Provenance: each value below was estimated by a machine-learned model emulating the named method, and none was calculated or measured. Some random noise has been added.

At the estimated HSE06 hybrid DFT level, the complex binding energy (energy cost of separating the pair) for neutral pair from neutral constituents for a pair made of an interstitial sodium atom and a calcium substitutional in diamond-cubic Ge (Fd3̄m, #227) is 1.7 eV.
The trapping energy (energy released when the neutral cluster binds one more neutral interstitial) obtained with estimated HSE06 hybrid DFT for an extra C atom between lattice sites held at a single Zn4V defect in Ge is 2.7 eV.
When the complex formed by a substitutional vanadium dopant and chlorine in an interstitial position in silicon (Si) is treated with estimated HSE06 hybrid DFT, the pairing energy for neutral pair from neutral constituents (positive means attraction) is about 1.63 eV.
With exchange and correlation described by estimated HSE06 hybrid DFT, the Eb for neutral pair from neutral constituents (> 0 is attractive) for the oxygen-titanium pair (O_{i}–Ti_{i}) in silicon-I is 0.6 eV.
